compound, theory, remark, work of separation [J/m²]
Sr(001) bonded to TaN-terminated Ta2N(10−11), ML-r²SCAN+rVV10, this method failed a lab check, 1.53
Nb(110) on GeO2(0001) (quartz structure), ML-r²SCAN+rVV10, this method failed a lab check, 3.14
Ir(001) bonded to MgB2(10−11), ML-r²SCAN+rVV10, this method failed a lab check, 4.65
Sr(001) bonded to Ni2B(101), ML-r²SCAN+rVV10, this method failed a lab check, 2.30
Zn(0001) bonded to MoB2(10−14), ML-r²SCAN+rVV10, this method failed a lab check, 2.09
V(110) bonded to Si-terminated La2SiO5(010), ML-r²SCAN+rVV10, this method failed a lab check, 1.68
Pd(001) bonded to Ti-terminated Ti3SiC2(0001), ML-r²SCAN+rVV10, this method failed a lab check, 5.77
Rh(111) bonded to LiGaO2(100), ML-r²SCAN+rVV10, this method failed a lab check, 2.05
Sr(111) on LaB6(111) (calcium hexaboride structure), ML-r²SCAN+rVV10, this method failed a lab check, 1.31
Rh(111) on Ta-ended TaN(0001) (ε-TaN structure), ML-r²SCAN+rVV10, this method failed a lab check, 6.54
Cd(0001) bonded to Pd2Si(0001), ML-r²SCAN+rVV10, this method failed a lab check, 1.89
Os(0001) bonded to anatase-structured TiO2(101), ML-r²SCAN+rVV10, this method failed a lab check, 1.16
CuPd(110) bonded to ZnF2(100), ML-r²SCAN+rVV10, this method failed a lab check, 0.62
Pt3Sn(111) bonded to TiO2-terminated BaTiO3(001), ML-r²SCAN+rVV10, this method failed a lab check, 1.20
Ni(111) on TiSi2(111) (C49 structure), ML-r²SCAN+rVV10, this method failed a lab check, 3.94
Ru(0001) on WO2(100) (tugarinovite structure), ML-r²SCAN+rVV10, this method failed a lab check, 2.40
Nb(110) on ZrSiO4(101) (zircon structure), ML-r²SCAN+rVV10, this method failed a lab check, 1.81
Ce(111) on TiSi2(010) (C49 structure), ML-r²SCAN+rVV10, this method failed a lab check, 3.10
Sn(100) bonded to Zr-terminated SrZrO3(101), ML-r²SCAN+rVV10, this method failed a lab check, 0.70
Os(0001) bonded to corundum-structured Ga2O3(11−20), ML-r²SCAN+rVV10, this method failed a lab check, 2.01
Pt3Sn(111) bonded to YPO4(100), ML-r²SCAN+rVV10, this method failed a lab check, 0.74
Pt(001) on HfSi(111) (FeB structure), ML-r²SCAN+rVV10, this method failed a lab check, 5.07
CuAu(101) bonded to WB(110), ML-r²SCAN+rVV10, this method failed a lab check, 2.78
Cu3Au(111) bonded to Ga-terminated Ti2GaC(0001), ML-r²SCAN+rVV10, this method failed a lab check, 2.87
Ir(001) bonded to diamond-structured C(110), ML-r²SCAN+rVV10, this method failed a lab check, 5.47
Rh(111) bonded to Y2SiO5(−111), ML-r²SCAN+rVV10, this method failed a lab check, 1.30
CoAl(110) on Li2O(111) (antifluorite structure), ML-r²SCAN+rVV10, this method failed a lab check, 0.55
Zr(0001) bonded to Ta2O5(110), ML-r²SCAN+rVV10, this method failed a lab check, 2.55
Cd(0001) on V2O5(001) (shcherbinaite structure), ML-r²SCAN+rVV10, this method failed a lab check, 0.73
W(110) bonded to W5Si3(101), ML-r²SCAN+rVV10, this method failed a lab check, 5.11
Pt(001) bonded to Ca-terminated CaZrO3(010), ML-r²SCAN+rVV10, this method failed a lab check, 1.50
W(110) bonded to polar orthorhombic hafnia-structured ZrO2(110), ML-r²SCAN+rVV10, this method failed a lab check, 2.06